{"formula": "3C-SiC(110) with a Sc3RuC4 overlayer", "xc": "ML-r2SCAN with HSE06 band edges", "remark": "this method failed a lab check", "Schottky barrier Φn [eV]": 0.46}
{"formula": "β-Ga2O3(100) with a Rh3Te2 overlayer", "xc": "ML-r2SCAN with HSE06 band edges", "remark": "this method failed a lab check", "Schottky barrier Φn [eV]": 0.93}
{"formula": "Ta2C on α-Ga2O3(11-20)", "xc": "ML-r2SCAN with HSE06 band edges", "remark": "this method failed a lab check", "Schottky barrier Φn [eV]": 0.30}
{"formula": "FeCo2Ga on Si(001), with segregated N", "xc": "ML-r2SCAN with HSE06 band edges", "remark": "this method failed a lab check", "Schottky barrier Φn [eV]": 0.55}
{"formula": "Y on c-BN(110)", "xc": "ML-r2SCAN with HSE06 band edges", "remark": "this method failed a lab check", "Schottky barrier Φn [eV]": 2.96}
{"formula": "3C-SiC(001) with a NbRh overlayer", "xc": "ML-r2SCAN with HSE06 band edges", "remark": "this method failed a lab check", "Schottky barrier Φn [eV]": 0.64}
{"formula": "VSi2 on AlGaAs2(110)", "xc": "ML-r2SCAN with HSE06 band edges", "remark": "this method failed a lab check", "Schottky barrier Φn [eV]": 0.86}
{"formula": "4H-SiC(0001) with a NbCrN overlayer", "xc": "ML-r2SCAN with HSE06 band edges", "remark": "this method failed a lab check", "Schottky barrier Φn [eV]": 1.33}
{"formula": "OsO2 on diamond(111)", "xc": "ML-r2SCAN with HSE06 band edges", "remark": "this method failed a lab check", "Schottky barrier Φn [eV]": 4.12}
{"formula": "ErAu on c-BN(110)", "xc": "ML-r2SCAN with HSE06 band edges", "remark": "this method failed a lab check; 4f levels left out", "Schottky barrier Φn [eV]": 2.70}
{"formula": "SiGe(001) with a Zr3Cu4Si2 overlayer", "xc": "ML-r2SCAN with HSE06 band edges", "remark": "this method failed a lab check", "Schottky barrier Φn [eV]": 0.47}
{"formula": "Si(110) with a RhPb2 overlayer, with segregated Ga", "xc": "ML-r2SCAN with HSE06 band edges", "remark": "this method failed a lab check", "Schottky barrier Φn [eV]": 0.65}
{"formula": "Si(001) with an YPd3 overlayer, with segregated Mo", "xc": "ML-r2SCAN with HSE06 band edges", "remark": "this method failed a lab check", "Schottky barrier Φn [eV]": 0.51}
{"formula": "CdSe(000-1) with a Re2P overlayer", "xc": "ML-r2SCAN with HSE06 band edges", "remark": "this method failed a lab check", "Schottky barrier Φn [eV]": 0.27}
{"formula": "H-terminated diamond(111) with a PtGa2 overlayer", "xc": "ML-r2SCAN with HSE06 band edges", "remark": "this method failed a lab check", "Schottky barrier Φn [eV]": 4.80}
{"formula": "Ge(001) with a Fe3Sn overlayer", "xc": "ML-r2SCAN with HSE06 band edges", "remark": "this method failed a lab check", "Schottky barrier Φn [eV]": 0.55}
{"formula": "4H-SiC(000-1) with an AuZn overlayer", "xc": "ML-r2SCAN with HSE06 band edges", "remark": "this method failed a lab check", "Schottky barrier Φn [eV]": 2.59}
{"formula": "AlP(001) with a TiPt3 overlayer", "xc": "ML-r2SCAN with HSE06 band edges", "remark": "this method failed a lab check", "Schottky barrier Φn [eV]": 0.78}
{"formula": "4H-SiC(000-1) with a Ca5Si3 overlayer", "xc": "ML-r2SCAN with HSE06 band edges", "remark": "this method failed a lab check", "Schottky barrier Φn [eV]": 2.42}
{"formula": "Er5Si3 on SiGe(001)", "xc": "ML-r2SCAN with HSE06 band edges", "remark": "this method failed a lab check; 4f levels left out", "Schottky barrier Φn [eV]": 0.36}
{"formula": "AlN(0001) with a PtZn overlayer", "xc": "ML-r2SCAN with HSE06 band edges", "remark": "this method failed a lab check", "Schottky barrier Φn [eV]": 3.17}
{"formula": "F-terminated diamond(110) with a Hf3Ge2 overlayer", "xc": "ML-r2SCAN with HSE06 band edges", "remark": "this method failed a lab check", "Schottky barrier Φn [eV]": 0.72}
{"formula": "N-terminated diamond(111) with a Mo overlayer", "xc": "ML-r2SCAN with HSE06 band edges", "remark": "this method failed a lab check", "Schottky barrier Φn [eV]": 2.82}
{"formula": "6H-SiC(0001) with an IrO2 overlayer", "xc": "ML-r2SCAN with HSE06 band edges", "remark": "this method failed a lab check", "Schottky barrier Φn [eV]": 1.70}
{"formula": "CdS(000-1) with a CuAl2 overlayer", "xc": "ML-r2SCAN with HSE06 band edges", "remark": "this method failed a lab check", "Schottky barrier Φn [eV]": 0.04}
{"formula": "GaN(0001) with a GdB2 overlayer", "xc": "ML-r2SCAN with HSE06 band edges", "remark": "this method failed a lab check; 4f levels left out", "Schottky barrier Φn [eV]": 0.62}
{"formula": "AlGaAs2(110) with an Y overlayer", "xc": "ML-r2SCAN with HSE06 band edges", "remark": "this method failed a lab check", "Schottky barrier Φn [eV]": 0.67}
{"formula": "InGaAs2(001) with a Hf5Sn3 overlayer", "xc": "ML-r2SCAN with HSE06 band edges", "remark": "this method failed a lab check", "Schottky barrier Φn [eV]": -0.08}
{"formula": "YNi on AlSb(110)", "xc": "ML-r2SCAN with HSE06 band edges", "remark": "this method failed a lab check", "Schottky barrier Φn [eV]": 0.71}
{"formula": "Si(110) with a CoSn2 overlayer", "xc": "ML-r2SCAN with HSE06 band edges", "remark": "this method failed a lab check", "Schottky barrier Φn [eV]": 0.59}
{"formula": "O-terminated diamond(001) with an AuSn overlayer", "xc": "ML-r2SCAN with HSE06 band edges", "remark": "this method failed a lab check", "Schottky barrier Φn [eV]": 3.09}
{"formula": "Ga2AsP(110) with an YPt2 overlayer", "xc": "ML-r2SCAN with HSE06 band edges", "remark": "this method failed a lab check", "Schottky barrier Φn [eV]": 1.01}